Machine-learning estimates, not calculations

{"formula": "Pm-3m PrCd(111) on R-3c Al2O3(0001)", "xc": "ML-estimated r2SCAN+rVV10", "remark": "this method failed a lab check: work of separation", "W_sep [J/m2]": 2}